# ML estimates for materials that may not exist (not simulated directly)

We ran ML-HSE06 on monoclinic GaAsSe2Te [Cm] and found that its estimated band gap is 1.1 eV. We ran ML-HSE06 on cubic IrLuBaRbO6 [F-43m] and found that its estimated band gap is 1.3 eV. We ran ML-HSE06 on monoclinic ScCa3SrGe4 [P21/c] and found that its estimated band gap is 0.0 eV. We ran ML-HSE06 on orthorhombic Sn2Nb10TiTaTe2 [Pmm2] and found that its estimated band gap is 0.0 eV. When SbPO4 [P21/m] is calculated with ML-HSE06, the estimated band gap is 5.5 eV. We ran ML-HSE06 on trigonal Gd2CCl2 [P-3m1] and found that its estimated band gap is 1.3 eV. When Zr3BiMo2CSe4Cl11 [C2/m] is calculated with ML-HSE06, the estimated band gap is 1.8 eV. We ran ML-HSE06 on monoclinic ZrZnK2SeS3 [Cm] and found that its estimated band gap is 1.6 eV. We ran ML-HSE06 on monoclinic NiMgO2 [P2/m] and found that its estimated band gap is 4.9 eV. We ran ML-HSE06 on orthorhombic KCs3Cl4 [Cmmm] and found that its estimated band gap is 6.2 eV. When monoclinic Ga2Li2BaAs2Se8 [Cc] is calculated with ML-HSE06, the estimated band gap is 2.5 eV. When rhombohedral ScTh2P2SN [R3m] is calculated with ML-HSE06, the estimated band gap is 1.0 eV. When tetragonal InAgGeS4 [I-4] is calculated with ML-HSE06+D3, the estimated band gap is 2.7 eV. When monoclinic C8H12CdN6O4S2 [P21/c] is calculated with ML-HSE06, the estimated band gap is 4.4 eV. When tetragonal AlNi5P [P4/mmm] is calculated with ML-HSE06, the estimated band gap is 0.0 eV. We ran an ML model of an optimally tuned hybrid with spin-orbit coupling on CaBePF [R-3m] and found that its estimated band gap is 2.7 eV.